These calculated values have been blurred a little, so none is exact.

Note that the approximate r²SCAN grain boundary segregation free energy for Cu alloyed with Cr (T = 800 K) is about -0.41 eV.
The energy change on moving the impurity from bulk silicon to the interface for substitutional S on Ge or Si sites at the Si0.5Ge0.5/Si(001) interface (incorporated dose: 1.69x10^14 at/cm2) (remark: the alloy is an ordered stand-in), according to approximate r²SCAN, is -0.04 eV.
Note that the approximate r²SCAN partition energy ΔE_part (in Ge relative to in Si) for substitutional Sn on Ge or Si sites at the Ge/Si(111) interface (incorporated dose: 1.95x10^14 at/cm2) is about 0.04 eV.
Method: approximate HSE; property: metastable (0/−) thermodynamic transition level above the valence band edge; structure: the C-Y pair (C(O)–Y(Zr)) in HfZrO4 (hafnium zirconium oxide) (Pc, chemically ordered alloy); value: 3.74 eV.
We report the approximate r²SCAN+rVV10 with HSE06 band edges conduction band lineup (BiOBr measured from In2Se3-oct) for a BiOBr/In2Se3-oct van der Waals heterostructure as about 0.30 eV.
Checked the approximate r²SCAN (VASP, unrelaxed, k points: 2) dopant segregation energy referenced to the bulk for a-Ti0.62(Si,Ge)0.38/Si0.5Ge0.5 interface model 1 with C_Ge in plane 2 (site 2, first shell of 2 Ge and 2 Si) and got about 0.11 eV.
In the case of substitutional S on Si site 3 (4 Ti and 3 Si neighbors) in layer 1 of the a-Ti0.50Si0.50/Si interface (sample 26), the dopant segregation energy referenced to the bulk from approximate r²SCAN (VASP, relaxed) is about -2.79 eV.
Checked the approximate r²SCAN+rVV10 with HSE06 band edges conduction band lineup (GaN measured from PbPo) for cubic GaN(100) grown on rock-salt PbPo(100) and got about 0.79 eV.
For Cu as an interstitial at the interface of Al0.25Ga0.75As on GaAs(001) (1.56×10¹⁴ per cm²), the approximate HSE energy of segregation to the interface from within Al0.25Ga0.75As is 0.00 eV.
The approximate HSE result for the E_mig for 3D diffusion of Sn hopping between interstitial positions in rhombohedral LaAlO3 (neutral charge state) (remark: r2SCAN's barrier changed by -0.60 eV from the smaller supercell to the larger, so it may not be converged in the cell's size) is about 1.81 eV.
Checked the approximate r²SCAN+rVV10 with HSE06 band edges Schottky barrier to the conduction band for Ag(111) on top of MoO3(100) and got about 0.51 eV.
For vacancy-mediated vanadium diffusion on the W sublattice in bcc W, we find the approximate r²SCAN solute-vacancy binding energy (positive = attractive) to be about -0.07 eV.
Within the approximate HSE approximation, the (+/0) thermodynamic transition level below the conduction band edge for the N self-interstitial (N(i)) in w-AlN takes the value about 3.27 eV.
In the approximate r²SCAN description of B in place of Ge or Si at the interface of Si0.75Ge0.25 on Si(001) (1.69×10¹⁴ per cm²) (remark: the alloy is an ordered stand-in), the site energy inside Si0.75Ge0.25 with respect to that inside Si is about -0.15 eV.
For the W_sep of Ag(001) on top of C-terminated Ti3AlC(001), approximate r²SCAN+rVV10 yields about 1.73 J/m2.
